Estimates for ideal, clean interfaces

We ran ML-r2SCAN+rVV10 on Sn(100) [I41/amd] on a BaTiO3(010) [Amm2] substrate (remark: this method failed a lab check: work of separation) and found that its work of separation W_sep is 0.66 J m⁻².